Estimates, from a fitted model

ML-estimated band gap [electron volts]
Yb0.7Lu0.3VO4: 3.68
PdW3Se7: 0.82
AlInTe3As2P2: 0.95
YTi0.95Co0.05O3: 1.40
Pnnm Li4Ba(BO3)2: 6.40
Sr2Zn0.95Hf0.05O2Cu2Se2: 2.23
Ca3In7BrO13: 3.77
Rb2TlBr3.5Cl0.5: 3.04